ML-r²SCAN predicts that monoclinic As7TeO20 [#5] has a bulk modulus of 82 GPa.
ML-r2SCAN+rVV10 gives Ti0.71Sc0.15Ta0.14O1.995 glass (remark: a learned potential made the glass) a modulus of elasticity of 121 GPa.